Estimates only: a machine-learned model predicted what each named method would give, and no value below is a calculation or measurement. Some random noise has been added.

Based on estimated HSE06, the defect binding energy (pair and separate parts all uncharged, positive means bound) for the nearest-neighbour pair of Sc at an interstitial site and Sr substituting for Si in silicon is estimated at about 3.1 eV.
Here the interstitial trapping energy (energy before capture minus energy after, neutral charge states throughout) for the Cu interstitial held at a vacancy with two In on neighbouring lattice sites in Ge (Fd-3m) is given by estimated HSE06 as 1.92 eV.
Based on estimated HSE06, the binding energy (separated minus paired, all defects neutral) for SiGe (F-43m) with interstitial N sitting right next to substitutional Co on the Ge site is estimated at 1.7 eV.
Based on estimated HSE06, the stepwise interstitial binding energy for a vacancy decorated with one B on adjacent substitutional sites in Si after capturing the Fe_i defect (remark: all defects neutral) is estimated at 4.1 eV.
Result for a single Cu interstitial trapped by the S4V complex in germanium, estimated HSE06 level, interstitial binding energy (relative to the existing neutral cluster and a distant neutral interstitial, positive if bound): 1.91 eV.
Applied to F occupying one Si site in the first coordination shell of interstitial Zn in Si (remark: all defects neutral), estimated HSE06 gives the pair binding energy as about 3.54 eV.
For a system consisting of a single Ag interstitial next to an interstitial Ag atom in Ge (remark: all defects neutral), the estimated HSE06 defect-defect binding energy is 1.2 eV.
Q: What is the estimated HSE06 incremental binding energy (separate cluster and interstitial minus the combined complex, all neutral) for the N4V complex in silicon after capturing interstitial Pd? A: about 0.5 eV.
Question: For the Cu_Si substitutional defect directly beside the Ba_Ge substitutional defect in SiGe, ordered as zinc blende (the real alloy is random), what is the defect binding energy (pair and separate parts all uncharged, positive means bound) in estimated HSE06? Answer: 1.9 eV.
If you need the binding energy (separated minus paired, all defects neutral) for interstitial Fe and the Nb_i defect in adjacent positions in the SiGe lattice, estimated HSE06 gives 1.2 eV.
Density functional theory with estimated HSE06 puts the trapping energy (energy released when the neutral cluster binds one more neutral interstitial) for the defect in silicon made by adding the Pt interstitial to a monovacancy with three C substituted in its first shell at 3.2 eV.
For the dopant-decorated vacancy Al3CV in Ge, the vacancy-dopant cluster binding energy (amount by which the neutral cluster lies below all its isolated neutral parts) at the estimated HSE06 level of theory is about 1.6 eV.
